Predictions of a model fitted to DFT for real and hypothetical materials (not simulated directly):

With ML-r²SCAN, we obtain for PdCaAg2F6 [#14] a hole mass of 8.8 m_e.
With ML-r²SCAN+U+rVV10, we obtain for Ti2Mn3Li4O10 [#56] a hole mass of 5.3 m_e.
Calculations on LiMoO6P [#33] with ML-r²SCAN yield a hole mass of 6.4 m_e.
With ML-r²SCAN, we obtain for Na3AsO3S [#161] a hole mass of 11.4 m_e.
With ML-r²SCAN+U+rVV10, we obtain for Cs3Mn2Br7 [I4/mmm] a hole mass of 4.5 m_e.
Calculations on RbLaMgO3 [C2/m] with ML-r²SCAN yield a hole mass of 5.1 m_e.
Calculations on InTbF6 [#225] with ML-r²SCAN yield a hole mass of 3.5 m_e.
With ML-r²SCAN, we obtain for MgAl4Si2O11 [Pm] a hole mass of 6.1 m_e.